Formula & Symmetry & System & Functional & Formation energy [eV] \\
\hline
tetragonal Sr2CaPd4Ge3 & #115 & neutral palladium vacancy (V_Pd), Pd-rich growth conditions & ML-r2SCAN meta-GGA & 1.25 \\
orthorhombic RuWO4 & #65 & neutral oxygen vacancy (V_O), O-rich growth conditions & ML-r2SCAN meta-GGA & 4.63 \\
hexagonal Zr5GaSn3 & #193 & neutral tin vacancy (V_Sn), Sn-rich growth conditions & ML-r2SCAN meta-GGA & 3.87 \\
tetragonal Sr3Y2Cr2Sb2O5 & #139 & neutral strontium vacancy (V_Sr), Sr-rich growth conditions & ML-r2SCAN meta-GGA & 4.12 \\
hexagonal Sr8Zr3Pt3O20 & #190 & neutral oxygen vacancy (V_O), O-rich growth conditions & ML-r2SCAN meta-GGA & 2.95 \\
YPaO4 & I41/amd & neutral Y vacancy, Y-rich & ML-r2SCAN meta-GGA & 14.55 \\
Y2Ge2Te5 & P-3m1 & neutral Te vacancy, Te-rich & ML-r2SCAN+rVV10 & 2.55 \\
cubic Zr6Ti6C3N10 & #215 & neutral nitrogen vacancy (V_N), N-rich growth conditions & ML-r2SCAN meta-GGA & 2.40 \\
monoclinic Tl2Cu3(SeO3)6 & #7 & neutral thallium vacancy (V_Tl), Tl-rich growth conditions & ML-r2SCAN meta-GGA & 3.75 \\
hexagonal LiB2 & #191 & neutral boron vacancy (V_B), B-rich growth conditions & ML-r2SCAN meta-GGA & 1.92 \\
chalcopyrite CuBS2 & - & neutral boron vacancy (V_B), B-rich growth conditions & ML-r2SCAN meta-GGA & 2.35 \\
cubic CaLaTe6Pd2 & #216 & neutral tellurium vacancy (V_Te), Te-rich growth conditions & ML-r2SCAN+rVV10 & 0.52 \\